These calculated values have been blurred a little, so none is exact

| Crystal | Space group | Case | Method | Remark | Result |
|---|---|---|---|---|---|
| wurtzite GaN | P63mc | Sc on Ga's site next to interstitial Ga | approximate HSE06 | Sc_Ga–Ga_i(+3) has rearranged away from the named sites; Sc_Ga–Ga_i(+1) has rearranged away from the named sites | +3/+1 level relative to the VBM 2.43 eV |
| 4H-SiC | P63mc | arsenic substituting for silicon next to interstitial hydrogen | approximate HSE06 | - | transition level above valence band (+2/0) 1.48 eV |